## CdS/Al₀.₄₃₇₅Ga₀.₅₆₂₅As₀.₅Sb₀.₅ heterostructure, (110) orientation, at the in-plane lattice constant of InP
ML-HSE06+SOC results
remark: this method failed a lab check
valence-band offset (first layer minus the second layer): -1.67 eV